Task: estimate the ML-r²SCAN+rVV10 result for the tetragonal HfO<sub>2</sub>(001)/rhombohedral YOF(0001) interface (remark: this method failed a lab check).
Answer: work of separation 1.3 J/m²

Q: What does ML-r²SCAN+rVV10 give for the cubic RuAl(100)/rhombohedral B<sub>6</sub>As(0001) interface (remark: this method failed a lab check)?
A: The work of separation is 5.2 J/m².

Task: estimate the ML-r²SCAN+rVV10 result for the cubic TiRu(100)/tetragonal CuBSe<sub>2</sub>(110) interface (remark: this method failed a lab check).
Answer: work of separation 2.7 J/m²

Q: What does ML-r²SCAN+rVV10 give for the hexagonal In<sub>2</sub>Se<sub>3</sub>(10-10)/rhombohedral KErTe<sub>2</sub>(10-14) interface (remark: this method failed a lab check)?
A: The work of separation is 0.5 J/m².

Task: estimate the ML-r²SCAN+rVV10 result for Fm-3m LiBr(100) on R-3m KBiS2(10-14) (remark: this method failed a lab check).
Answer: work of separation 0.4 J/m²

Q: What does ML-r²SCAN+rVV10 give for the tetragonal HfO<sub>2</sub>(100)/rhombohedral SmSI(0001) interface (remark: this method failed a lab check)?
A: The work of separation is 0.3 J/m².

Task: estimate the ML-r²SCAN+rVV10 result for the orthorhombic CuSe<sub>2</sub>(010)/monoclinic As<sub>2</sub>Se<sub>3</sub>(010) interface (remark: this method failed a lab check).
Answer: work of separation 0.3 J/m²

Q: What does ML-r²SCAN+rVV10 give for the tetragonal TiAl<sub>3</sub>(001)/cubic YPt<sub>2</sub>(100) interface (remark: this method failed a lab check)?
A: The work of separation is 3.7 J/m².

Q: What does ML-r²SCAN+rVV10 give for the TiO<sub>2</sub>(100) [P4<sub>2</sub>/mnm]/tetragonal SrAu<sub>2</sub>O<sub>4</sub>(112) interface (remark: this method failed a lab check)?
A: The work of separation is 1.7 J/m².

Task: estimate the ML-r²SCAN+rVV10 result for Fm-3m TiC(100) on P21/c GeS2(001) (remark: this method failed a lab check).
Answer: work of separation 0.3 J/m²

Task: estimate the ML-r²SCAN+rVV10 result for the orthorhombic CoGe<sub>2</sub>(110)/tetragonal ZrO<sub>2</sub>(100) interface (remark: this method failed a lab check).
Answer: work of separation 1.4 J/m²

Task: estimate the ML-r²SCAN+rVV10 result for P6/mmm YbSi2(11-20) on C2/c Ta2O5(100) (remark: this method failed a lab check).
Answer: work of separation 1.0 J/m²

Task: estimate the ML-r²SCAN+rVV10 result for R-3m RbSmSe2(10-11) on P63mc InN(11-20) (remark: this method failed a lab check).
Answer: work of separation 0.7 J/m²

Task: estimate the ML-r²SCAN+rVV10 result for Pnma TiSi(210) on Pnma SrCaSi(001) (remark: this method failed a lab check).
Answer: work of separation 1.4 J/m²

Q: What does ML-r²SCAN+rVV10 give for the trigonal GaPO<sub>4</sub>(10-12)/tetragonal Ba<sub>3</sub>In<sub>2</sub>O<sub>6</sub>(001) interface (remark: this method failed a lab check)?
A: The work of separation is 1.5 J/m².

Q: What does ML-r²SCAN+rVV10 give for the cubic Li<sub>2</sub>S(110)/tetragonal ZnAl<sub>2</sub>Se<sub>4</sub>(001) interface (remark: this method failed a lab check)?
A: The work of separation is 0.8 J/m².